Estimated by a model fitted to DFT

With ML-predicted r2SCAN+rVV10, we obtain for orthorhombic YGe3 (021) grown on cubic LaMg (110) a work of separation of 2.22 J m-2.
Calculations on La (001) in contact with Ti-terminated PbTiO3 (100) (tetragonal perovskite type) with ML-predicted r2SCAN+rVV10 (remark: this method failed a lab check: a work of adhesion's change between two substrates) yield a work of separation of 2.71 J m-2.
Calculations on P-6m2 WN(10-10) on Pm-3m NdZn(100) with ML-predicted r2SCAN+rVV10 yield a work of separation of 2.8 J m-2.
Calculations on trigonal ZrTe2 (0001) grown on orthorhombic Ag2GeS3 (100) with ML-predicted r2SCAN+rVV10 (remark: this method failed a lab check: work of separation) yield a work of separation of 0.28 J m-2.
Calculations on orthorhombic Ni2Si (001) grown on cubic FeNi3 (100) with ML-predicted r2SCAN+rVV10 yield a work of separation of 4.77 J m-2.
Calculations on tetragonal TaP (101) grown on cubic K2PtCl6 (111) with ML-predicted r2SCAN+rVV10 (remark: this method failed a lab check: work of separation) yield a work of separation of 1.02 J m-2.
Calculations on cubic PdCu3 (100) grown on cubic MgTe2 (100) with ML-predicted r2SCAN+rVV10 (remark: this method failed a lab check: work of separation) yield a work of separation of 1.42 J m-2.
With ML-predicted r2SCAN+rVV10, we obtain for Fm-3m CoSi2(110) on Cmcm TiSi2(021) a work of separation of 3.03 J m-2.
Calculations on Fm-3m TiC(100) on Pm-3m Pd3Sn(110) with ML-predicted r2SCAN+rVV10 yield a work of separation of 2.38 J m-2.
With ML-predicted r2SCAN+rVV10, we obtain for hexagonal Hf (10-11) grown on orthorhombic CaZrO3 (001) (remark: this method failed a lab check: work of separation) a work of separation of 2.3 J m-2.
With ML-predicted r2SCAN+rVV10, we obtain for Fe (110) in contact with KBr (110) (rock salt type) (remark: this method failed a lab check: a work of adhesion's change between two substrates) a work of separation of 0.5 J m-2.
Calculations on cubic La (111) grown on tetragonal BiOF (001) with ML-predicted r2SCAN+rVV10 (remark: this method failed a lab check: work of separation) yield a work of separation of 2.25 J m-2.
With ML-predicted r2SCAN+rVV10, we obtain for tetragonal NbGa3 (101) grown on orthorhombic Cu2MgSiS4 (010) (remark: this method failed a lab check: work of separation) a work of separation of 1.06 J m-2.
Calculations on cubic LaNi2 (111) grown on cubic TiC (100) with ML-predicted r2SCAN+rVV10 yield a work of separation of 2.23 J m-2.
With ML-predicted r2SCAN+rVV10, we obtain for cubic SrMg (100) grown on tetragonal Ba2SnO4 (001) (remark: this method failed a lab check: work of separation) a work of separation of 1.38 J m-2.
Calculations on cubic PtAl (111) grown on trigonal BaMg2P2 (0001) with ML-predicted r2SCAN+rVV10 (remark: this method failed a lab check: work of separation) yield a work of separation of 1.94 J m-2.